Estimated by a model fitted to DFT

estimated DFT-r2SCAN run on zircon-type HfSiO4 in I41/amd, Ar diffusing interstitially, q = -2 finished: migration barrier = 0.61 eV
estimated DFT-HSE06 run on cassiterite (SnO2), complex formed by Nb substituting for Sn and an interstitial Co atom (Nb_Sn–Co_i) finished: binding energy (positive if they attract) (Nb_Sn(+1) + Co_i(+1) → Nb_Sn–Co_i(+2)) = -0.27 eV
estimated DFT-HSE06 run on monoclinic HfO2, complex formed by a Hf-on-O antisite defect and an interstitial Li atom (Hf_O–Li_i) (remark: shallow levels aren't counted) finished: transition level above valence band (+2/+1) = 3.51 eV
estimated DFT-HSE06 run on alpha-SnO in P4/nmm, complex formed by Na substituting for Sn and an interstitial F atom (Na_Sn–F_i) (remark: shallow levels aren't counted) finished: transition level above valence band (0/-1) = 0.39 eV
ML-DFT-HSE06 run on 2H-AlN, complex formed by Hf substituting for Al and an interstitial Be atom (Hf_Al–Be_i) (remark: shallow levels aren't counted) finished: transition level above valence band (+3/+1) = 2.93 eV
ML-estimated DFT-HSE06 run on zinc blende InP, complex formed by Ga substituting for P and Y substituting for In (GaP–YIn) finished: binding energy (positive if they attract) (Fermi level at the conduction band's bottom) = -0.1 eV
ML-predicted DFT-HSE06 run on InGaZnO4 in P2/m, complex formed by I substituting for O and Ti substituting for In (IO–TiIn), chemically ordered alloy (remark: shallow levels aren't counted) finished: transition level above valence band (+4/+3) = 0.06 eV
estimated DFT-HSE06 run on bixbyite In2O3 in Ia-3, complex formed by C substituting for O and Te substituting for O (CO–TeO) finished: binding energy (positive if they attract) (Fermi level at the host's own trapped hole's level) = -4.28 eV
ML-predicted DFT-r2SCAN run on rutile GeO2 in P42/mnm, O-vacancy-assisted migration of O-site S, q = 0 finished: migration barrier = 4.24 eV
ML-predicted DFT-HSE06 run on ceria (CeO2), complex formed by Ga substituting for Ce and an O monovacancy (GaCe–VO) (remark: shallow levels aren't counted) finished: transition level above valence band (+1/-1) = 2.88 eV
ML-predicted DFT-HSE06 run on alpha-Al2O3 in R-3c, Cl on O's site next to interstitial Cu (remark: shallow levels aren't counted) finished: transition level below conduction band (+3/+2) = 5.82 eV
ML-predicted DFT-HSE06 run on zinc blende SiGe in F-43m, complex formed by As substituting for Si and I substituting for Ge (AsSi–IGe), chemically ordered alloy (remark: shallow levels aren't counted) finished: transition level above valence band (+1/0) = 0.8 eV
surrogate DFT-r2SCAN run on zinc blende AlAs in F-43m, As-vacancy-assisted migration of As-site C, q = +2 finished: migration barrier = 2.31 eV
surrogate DFT-HSE06 run on 4H-SiC, complex formed by B substituting for Si and F substituting for C (BSi–FC) finished: binding energy (positive if they attract) (B_Si(-1) + F_C(+3) → B_Si–F_C(+2)) = 3.14 eV
ML-estimated DFT-HSE06 run on tetragonal SrTiO3 in I4/mcm, complex formed by Si substituting for Sr and an interstitial Cu atom (Si_Sr–Cu_i) (remark: shallow levels aren't counted) finished: transition level above valence band (+4/+3) = 1.53 eV
surrogate DFT-r2SCAN run on Ta in Im-3m, K migration by the vacancy mechanism, bcc, on Ta's site, paired with a vacancy of Ta finished: migration barrier = 1.45 eV
ML-estimated DFT-HSE06 run on α-quartz SiO2, complex formed by an interstitial Na atom and an O self-interstitial (Na_i–O_i) (remark: shallow levels aren't counted) finished: transition level above valence band (+1/0) = 2.76 eV
ML-DFT-HSE06 run on hexagonal BN, complex formed by Ti substituting for B and an interstitial H atom (Ti_B–H_i) finished: binding energy (positive if they attract) (between neutral defects) = 3.4 eV
ML-predicted DFT-r2SCAN run on cuprite Cu2O in Pn-3m, Cr diffusing interstitially, q = +3 finished: migration barrier = 0.77 eV
surrogate DFT-HSE06 run on zinc blende GaP in F-43m, complex formed by Fe substituting for Ga and an interstitial N atom (Fe_Ga–N_i) finished: binding energy (positive if they attract) (between neutral defects) = 0.79 eV
estimated DFT-r2SCAN run on fcc Al in Fm-3m, Al-vacancy-assisted migration of Al-site P finished: migration barrier = 0.9 eV
ML-estimated DFT-HSE06 run on monoclinic Ga2O3, complex formed by In substituting for Ga and W substituting for Ga (InGa–WGa) (remark: shallow levels aren't counted) finished: transition level above valence band (+3/+2) = 1.77 eV
surrogate DFT-HSE06 run on wurtzite ZnO, complex formed by Sb substituting for Zn and an interstitial H atom (Sb_Zn–H_i) finished: binding energy (positive if they attract) (between neutral defects) = 0.1 eV
ML-predicted DFT-HSE06 run on monoclinic ZrO2, complex formed by Ba substituting for Zr and Ta substituting for Zr (BaZr–TaZr) (remark: shallow levels aren't counted) finished: transition level above valence band (+2/+1) = 0.54 eV
ML-DFT-HSE06 run on wurtzite GaN in P63mc, complex formed by Cl substituting for N and Ta substituting for Ga (ClN–TaGa) (remark: shallow levels aren't counted) finished: transition level above valence band (+1/0) = 3 eV
ML-predicted DFT-HSE06 run on 2H-WSe2 in P63/mmc, interstitial H next to interstitial O finished: binding energy (positive if they attract) (between neutral defects) = 0.33 eV
surrogate DFT-HSE06 run on 2H-WS2 in P63/mmc, complex formed by C substituting for S and Te substituting for S (CS–TeS) (remark: shallow levels aren't counted) finished: transition level above valence band (-1/-2) = 1.39 eV
estimated DFT-HSE06 run on MgO in Fm-3m, complex formed by Na substituting for Mg and S substituting for O (NaMg–SO) finished: binding energy (positive if they attract) (between neutral defects) = 1.09 eV
ML-predicted DFT-HSE06 run on ZB GaAs, complex formed by Mn substituting for Ga and O substituting for As (MnGa–OAs) finished: binding energy (positive if they attract) (Mn_Ga(0) + O_As(+1) → Mn_Ga–O_As(+1)) = 0.65 eV
estimated DFT-HSE06 run on β-Si3N4, complex formed by Hf substituting for Si and Nb substituting for Si (HfSi–NbSi) finished: binding energy (positive if they attract) (Hf_Si(0) + Nb_Si(+1) → Hf_Si–Nb_Si(+1)) = 0.21 eV
ML-predicted DFT-HSE06 run on C in Fd-3m, complex formed by a substitutional N dopant and an interstitial Fe atom (N_C–Fe_i) finished: binding energy (positive if they attract) (N_C(+1) + Fe_i(+1) → N_C–Fe_i(+2)) = -0.47 eV
estimated DFT-HSE06 run on cubic Y2O3, complex formed by Sc substituting for Y and an interstitial H atom (Sc_Y–H_i) finished: binding energy (positive if they attract) (between neutral defects) = 0.15 eV